Machine-learning estimates, not calculations

ML-predicted r2SCAN+rVV10 run on scandium arsenide (100)/lithium chloride (100) interface (remark: this method failed a lab check: work of separation) finished: work of separation (WoS) = 0.29 J/m²
ML-predicted r2SCAN+rVV10 run on indium(101)/MgBe₂N₂(0001) interface (remark: this method failed a lab check: work of separation) finished: work of separation (WoS) = 0.45 J/m²
ML-predicted r2SCAN+rVV10 run on P2/c ScTaO4(110) on Fm-3m Li2Se(110) finished: work of separation (WoS) = 0.67 J/m²
ML-predicted r2SCAN+rVV10 run on cobalt monogermanide (001)/copper diselenide (010) interface finished: work of separation (WoS) = 2.05 J/m²
ML-predicted r2SCAN+rVV10 run on boron subphosphide (0001)/zinc chloride (110) interface finished: work of separation (WoS) = 1.41 J/m²
ML-predicted r2SCAN+rVV10 run on V₈N(110)/hafnium trisulfide (001) interface (remark: this method failed a lab check: work of separation) finished: work of separation (WoS) = 3.86 J/m²
ML-predicted r2SCAN+rVV10 run on Pm-3m ZrRh3(110) on P4mm BaTiO3(110) (remark: this method failed a lab check: work of separation) finished: work of separation (WoS) = 2.11 J/m²
ML-predicted r2SCAN+rVV10 run on Pt₂B(10-10)/silver aluminum selenide (103) interface (remark: this method failed a lab check: work of separation) finished: work of separation (WoS) = 1.5 J/m²
ML-predicted r2SCAN+rVV10 run on lithium hydroxide (001)/hexagonal cadmium sulfide (11-20) interface finished: work of separation (WoS) = 0.25 J/m²
ML-predicted r2SCAN+rVV10 run on YPt₃(110)/tantalum triselenide (001) interface finished: work of separation (WoS) = 2.07 J/m²
ML-predicted r2SCAN+rVV10 run on Fm-3m PtIn2(111) on P3121 Se(10-10) (remark: this method failed a lab check: work of separation) finished: work of separation (WoS) = 0.8 J/m²
ML-predicted r2SCAN+rVV10 run on P-3m1 NiTe2(0001) on Pnnm CuSe2(010) finished: work of separation (WoS) = 0.38 J/m²
ML-predicted r2SCAN+rVV10 run on polonium(100)/PdHg(110) interface finished: work of separation (WoS) = 1.1 J/m²
ML-predicted r2SCAN+rVV10 run on copper(100)/neodymium aluminate (01-12) interface (remark: this method failed a lab check: work of separation) finished: work of separation (WoS) = 1.09 J/m²
ML-predicted r2SCAN+rVV10 run on gold(001) coating on MoN-ended δ-MoN-structured molybdenum mononitride (11−20) (remark: this method has passed no lab check, and failed one on pairs that react) finished: interfacial cleavage energy = 2.56 J/m²
ML-predicted r2SCAN+rVV10 run on iridium(001) coating on monazite-structured lanthanum phosphate (010) (remark: this method failed a lab check: a work of adhesion's change between two substrates) finished: interfacial cleavage energy = 0.86 J/m²